Values estimated by a neural network for possibly hypothetical materials (not calculations).

monoclinic strontium calcium manganese oxide Sr$_{6}$CaMn$_{4}$O$_{13}$ in P2$_{1}$ by ML-r2SCAN+U and HSE06 => high-frequency dielectric constant 4.04
hexagonal beryllium sulfide BeS in P6$_{3}$mc by ML-r²SCAN => high-frequency dielectric constant 4.93